Values estimated by a neural network

## Ca₃Fe₈Al (space group R3m, rhombohedral)
ML-r2SCAN results
maximum local spin magnetic moment μ_spin within a sphere: 2.80 μ_B

## MnLiS₄ (space group P-3m1, trigonal)
ML-r2SCAN results
maximum local spin magnetic moment μ_spin within a sphere: 2.94 μ_B

## Cu5S6 (space group P-31c)
ML-r2SCAN results
maximum local spin magnetic moment μ_spin within a sphere: 0.23 μ_B

## MnCo2H18C6S18 (space group P21/c)
ML-r2SCAN+U+rVV10 results
maximum local spin magnetic moment μ_spin within a sphere: 4.12 μ_B

## Nb2Ru4Si5 (space group Ibam)
ML-r2SCAN results
maximum local spin magnetic moment μ_spin within a sphere: 0.40 μ_B

## Ir₃Ru (space group Pmmn, orthorhombic)
ML-r2SCAN results
maximum local spin magnetic moment μ_spin within a sphere: 0.44 μ_B

## PuCo₂SiRu₂ (space group Imma, orthorhombic)
ML-r2SCAN results
maximum local spin magnetic moment μ_spin within a sphere: 4.37 μ_B

## La3Co4Sn4 (space group Immm)
ML-r2SCAN results
maximum local spin magnetic moment μ_spin within a sphere: 1.74 μ_B

## Zn₃Mn₉O₁₆ (space group P-4m2, tetragonal)
ML-r2SCAN+U results
maximum local spin magnetic moment μ_spin within a sphere: 3.95 μ_B

## Sc₄Mn₃Al₁₆ (space group P4/mmm, tetragonal)
ML-r2SCAN results
maximum local spin magnetic moment μ_spin within a sphere: 2.60 μ_B

## TbNi₉In₂ (space group P4/mbm, tetragonal)
ML-r2SCAN results
remark: 4f moments left out
maximum local spin magnetic moment μ_spin within a sphere: 0.56 μ_B

## Y₂FeGaO₆ (space group Cm, monoclinic)
ML-r2SCAN+U results
maximum local spin magnetic moment μ_spin within a sphere: 3.92 μ_B